Properties predicted by machine learning for real and hypothetical materials (not first-principles results).

With ML-r²SCAN+rVV10, we obtain for the Pd2Si(11−21)/Pd(111) interface (remark: this method failed a lab check) a work of separation W_sep of 3.6 J m⁻². With ML-r²SCAN+rVV10, we obtain for the Ti-terminated Ti2AlN(0001)/Na(110) interface (remark: this method failed a lab check) a work of separation W_sep of 1.5 J m⁻². Calculations on the ThO2(110)/Co(0001) interface with ML-r²SCAN+rVV10 (remark: this method failed a lab check) yield a work of separation W_sep of 1.2 J m⁻². With ML-r²SCAN+rVV10, we obtain for the CaTiO3(001)/Bi(0001) interface (remark: this method failed a lab check) a work of separation W_sep of 0.3 J m⁻². With ML-r²SCAN+rVV10, we obtain for the Al-terminated Ta2AlC(0001)/Ru(0001) interface (remark: this method failed a lab check) a work of separation W_sep of 4.9 J m⁻². Calculations on the BaF2(111)/CuZn(110) interface with ML-r²SCAN+rVV10 (remark: this method failed a lab check) yield a work of separation W_sep of 0.4 J m⁻². With ML-r²SCAN+rVV10, we obtain for the ZnTiO3(10−14)/K(110) interface (remark: this method failed a lab check) a work of separation W_sep of 0.8 J m⁻². Calculations on the B-terminated AlB2(10−14)/Hf(0001) interface with ML-r²SCAN+rVV10 (remark: this method failed a lab check) yield a work of separation W_sep of 4.2 J m⁻². Calculations on the Al-terminated Ti2AlN(0001)/Au(001) interface with ML-r²SCAN+rVV10 (remark: this method failed a lab check) yield a work of separation W_sep of 3.3 J m⁻². Calculations on Al(111) on Al-ended Nb2AlC(0001) (211 MAX structure) with ML-r²SCAN+rVV10 (remark: this method failed a lab check) yield a work of separation W_sep of 2.5 J m⁻². Calculations on the Ti-terminated Ti2SnC(0001)/Rh(111) interface with ML-r²SCAN+rVV10 (remark: this method failed a lab check) yield a work of separation W_sep of 6.1 J m⁻². With ML-r²SCAN+rVV10, we obtain for the YF3(010)/Zn(0001) interface (remark: this method failed a lab check) a work of separation W_sep of 0.3 J m⁻². With ML-r²SCAN+rVV10, we obtain for the PtCoO2(11−20)/Al(111) interface (remark: this method failed a lab check) a work of separation W_sep of 3.1 J m⁻². Calculations on the AlN(10−10)/NiAl(110) interface with ML-r²SCAN+rVV10 (remark: this method failed a lab check) yield a work of separation W_sep of 2.2 J m⁻². With ML-r²SCAN+rVV10, we obtain for Ag(111) on NaTaO3(001) (orthorhombic perovskite structure) (remark: this method failed a lab check) a work of separation W_sep of 0.6 J m⁻². Calculations on the Ti2N(111)/Re(0001) interface with ML-r²SCAN+rVV10 (remark: this method failed a lab check) yield a work of separation W_sep of 3.9 J m⁻². With ML-r²SCAN+rVV10, we obtain for the CaMoO4(112)/Al(001) interface (remark: this method failed a lab check) a work of separation W_sep of 0.8 J m⁻². Calculations on the Ni2B(101)/Nb(110) interface with ML-r²SCAN+rVV10 (remark: this method failed a lab check) yield a work of separation W_sep of 4.9 J m⁻². Calculations on Cu(111) on Ta-ended TaB2(0001) (aluminium diboride structure) with ML-r²SCAN+rVV10 (remark: this method failed a lab check) yield a work of separation W_sep of 4.4 J m⁻². With ML-r²SCAN+rVV10, we obtain for the YTaO4(−111)/CuAu(101) interface (remark: this method failed a lab check) a work of separation W_sep of 0.7 J m⁻². With ML-r²SCAN+rVV10, we obtain for the IrSi(010)/Sn(100) interface (remark: this method failed a lab check) a work of separation W_sep of 2.2 J m⁻². With ML-r²SCAN+rVV10, we obtain for the B-terminated NbB2(0001)/Mg(0001) interface (remark: this method failed a lab check) a work of separation W_sep of 3.0 J m⁻². With ML-r²SCAN+rVV10, we obtain for the C-terminated Ti3AlC(111)/Al3Sc(111) interface (remark: this method failed a lab check) a work of separation W_sep of 3.4 J m⁻². Calculations on CoAl(110) on ZnF2(110) (rutile structure) with ML-r²SCAN+rVV10 (remark: this method failed a lab check) yield a work of separation W_sep of 0.8 J m⁻².